* RuAuSn2 (P-3m1), (10-11) surface: ML-RPBE surface energy 0.81 J/m²